Q: What does an ML model of the study of a defect (r2SCAN, against HSE06's band edges) give for substitutional silicon on the sulfur site in TlDyS2 (R-3m, rhombohedral) (remark: further charges may be stable)?
A: The defect formation energy at mid-gap under the most favorable growth conditions is 3.8 eV.

Q: What does ML-r2SCAN+rVV10 with HSE06 band edges give for substitutional nitrogen on the tellurium site in CsYZnTe3 (Cmcm, orthorhombic) (in the growth limit that most favours this defect) (remark: further charges may be stable)?
A: The defect formation energy E^f for a mid-gap Fermi level is 1.4 eV.

Task: estimate the ML-r2SCAN+rVV10 with HSE06 band edges result for interstitial F in Rb2Ba6MnSe5S4 (P1) (in the growth that favours it most) (remark: further charges may be stable).
Answer: defect formation energy E^f for a mid-gap Fermi level 0.8 eV

Q: What does an ML model of the study of a defect (r2SCAN+rVV10, against HSE06's band edges) give for a hydrogen interstitial in As2Te2Se (R-3m, rhombohedral) (remark: further charges may be stable)?
A: The defect formation energy at mid-gap under the most favorable growth conditions is 1.5 eV.

Task: estimate the ML model of the study of a defect (r2SCAN, against HSE06's band edges) result for substitutional phosphorus on the sulfur site in Ba2PdAl2Si3S12 (I4/mcm, tetragonal) (remark: further charges may be stable).
Answer: defect formation energy at mid-gap under the most favorable growth conditions 2.5 eV

Q: What does ML-r2SCAN with HSE06 band edges give for substitutional titanium on the germanium site in Y4GeO8 (Pnma, orthorhombic) (in the growth limit that most favours this defect) (remark: further charges may be stable)?
A: The defect formation energy E^f for a mid-gap Fermi level is 0.3 eV.

Q: What does an ML model of the study of a defect (r2SCAN+rVV10, against HSE06's band edges) give for substitutional iron on the gallium site in AgGaS2 (I-42d, tetragonal) (remark: further charges may be stable)?
A: The defect formation energy at mid-gap under the most favorable growth conditions is 0.2 eV.

Q: What does ML-r2SCAN with HSE06 band edges give for a sulfur-on-gallium antisite in Sc5GaS9 (P-1, triclinic) (in the growth limit that most favours this defect) (remark: further charges may be stable)?
A: The defect formation energy E^f for a mid-gap Fermi level is 1.6 eV.

Q: What does ML-r2SCAN+rVV10 with HSE06 band edges give for an yttrium-on-copper antisite in MgYCuTe3 (Cmcm, orthorhombic) (in the growth limit that most favours this defect) (remark: further charges may be stable)?
A: The defect formation energy E^f for a mid-gap Fermi level is 2.4 eV.

Task: estimate the ML-r2SCAN with HSE06 band edges result for substitutional platinum on the oxygen site in In2TeO6 (P321, trigonal) (in the growth limit that most favours this defect) (remark: further charges may be stable).
Answer: defect formation energy E^f for a mid-gap Fermi level 2.8 eV

Q: What does ML-r2SCAN with HSE06 band edges give for Hg vacancy in HgZn4S5 (I-4m2) (in the growth that favours it most) (remark: further charges may be stable)?
A: The defect formation energy E^f for a mid-gap Fermi level is 1.2 eV.

Task: estimate the ML-r2SCAN with HSE06 band edges result for substitutional lithium on the calcium site in Ca3AlN3 (P21/c, monoclinic) (in the growth limit that most favours this defect) (remark: further charges may be stable).
Answer: defect formation energy E^f for a mid-gap Fermi level 0.4 eV